# Approximate values from a learned model for known or invented materials

According to ML-r²SCAN, Y4Al2O9 in P21/c (at 300 K) has an isotopically pure lattice thermal conductivity of 2.46 W/(m K).
According to ML-r2SCAN+rVV10, Li2Mo3Se4 in P1 has an isotope-pure κ_ph at room temperature, averaged over directions (BTE, r2SCAN) of 3.5 W/(m K).